Estimates, from a fitted model

Columns: ML-estimated nanoindentation hardness [GPa]; ML-estimated shear modulus μ [GPa]
Nb3Ge2 = 9 100
Y3GaTeSe7 = 3.5 29
BaRbGa6 = 3.2 24
Yb7Ir10 = 4.1 56
Ta0.99Nb0.01Si2 = 14 150
V3Cd2 = 2.5 50
ZrCuC2Mo2 = 9 100
LaCuAl3 = 4.2 52
HoWC4 = 17 120
Ti0.8Zr0.2B2 = 26 250
Zr0.82Nb0.18N = 20 160
KAg4S3 = 0.52 13
Cu3S2 (R32) = 1.1 27
Ta0.04Nb0.96N0.927 (P-6m2, No. 187) = 22 230
GaBrO = 2.8 18
Ca3P4 (Immm, No. 71) = 4.6 37
Al0.49NTi0.51 = 25 190
NbO12 = 1.9 9
BeSiN2Yb0.012Cu0.008O0.03 = 28 160
Al2FeS4 = 3.8 30
SrRhAs = 3.7 29
Nb2Al0.51Co0.49C = 5.3 110
Cd2Sb3 = 1.7 18
Eu3TeS6 = 2.7 27